Estimates, from a fitted model

# ML-estimated elastic constant C11 [GPa]; ML-estimated highest phonon frequency ω_max [cm⁻¹]; ML-estimated fusion temperature [kelvin]
Ca2.99Mg0.01Fe1.98Al0.02Si3O12, 290 959 1820
MgPbIF3, 80 462 934
ZrTi2, 140 223 1720
B0.1Co0.9, 300 461 1506
F2, 6.3 1108 78.0
V0.85P0.15, 300 460 1907
Ta5CrGeB3, 460 633 2720
Cu0.02Pd0.98, 230 219 1774
CuVNi, 240 288 1392
InAsO4, 190 960 1523
TaMnV, 310 355 1995
N3Tm4, 280 463 2471
NdAs2Pd2, 170 246 1611
ScAlCu2, 150 297 1420
Mn3Al9GaO18, 290 834 1976
RePd3, 330 226 1819
YbGa2P2 (space group I4/mmm), 160 339 1489
Gd3La (space group Pm-3m), 57 114 1394
NdSH, 160 804 1820
V0.66Ti0.34O2, 260 825 1843
PC, 270 1037 1366
Pr2Ti2O7, 300 773 1980
SiP3, 180 535 1070
TlNiCl3, 44 310 856